Approximate values from a learned model for real and hypothetical materials (not calculations)

compound & symmetry & system & functional & remark & result \\
\hline
monoclinic Cu$_{2}$HgSiTe$_{2}$S$_{2}$ & C2 & Cl substitutional on S, at the chemical potential limit most favorable to the defect & ML-r2SCAN with HSE06 band edges & further charges may be stable & formation energy with the Fermi level at midgap 0.83 eV \\
rhombohedral Tl$_{7}$InGe$_{4}$Te$_{4}$O$_{24}$ & R3 & - & ML-r2SCAN+rVV10 & - & ΔH$_{f}$ -1.37 eV per atom \\